## Ta2Si9C4Se6 (space group Pccm)
ML-r2SCAN results
crystal binding energy relative to isolated atoms: 5.4 eV per atom

## La4C2Br5 (space group Immm)
ML-r²SCAN+rVV10 results
crystal binding energy relative to isolated atoms: 5.3 eV per atom

## Ba3Ta3VC8 (space group R-3m)
ML-r2SCAN results
crystal binding energy relative to isolated atoms: 6.6 eV per atom

## Y3BiO6 (space group I2_13)
ML-r2SCAN results
crystal binding energy relative to isolated atoms: 6.3 eV per atom

## Cu3VS4 (space group I-42m)
ML-r2SCAN results
crystal binding energy relative to isolated atoms: 4.2 eV per atom

## Cu2O(PO3)F (space group Fdd2)
ML-r²SCAN+rVV10 results
crystal binding energy relative to isolated atoms: 4.7 eV per atom

## Al5BiTe2 (space group I-42m)
ML-r²SCAN+rVV10 results
crystal binding energy relative to isolated atoms: 3.3 eV per atom

## FrNa2Sn3AsS9 (space group C2/c)
ML-r²SCAN+rVV10 results
crystal binding energy relative to isolated atoms: 3.5 eV per atom

## HfCr2B6 (space group Immm)
ML-r2SCAN results
crystal binding energy relative to isolated atoms: 6.2 eV per atom

## NiMg2 (space group Cmm2)
ML-r2SCAN results
crystal binding energy relative to isolated atoms: 2.8 eV per atom

## HfLa5 (space group P-3m1)
ML-r²SCAN+rVV10 results
crystal binding energy relative to isolated atoms: 4.5 eV per atom

## RuFe2O6 (space group Pbcn)
ML-r2SCAN results
crystal binding energy relative to isolated atoms: 5.0 eV per atom